ordered LiI0.25Br0.75 [Pmc21] / ML-DFT (r2SCAN) / valence band DOS mass: 3.4 m_0
SnAs2Te4 [R-3m] / ML-r²SCAN+rVV10 / valence band DOS mass: 0.4 m_0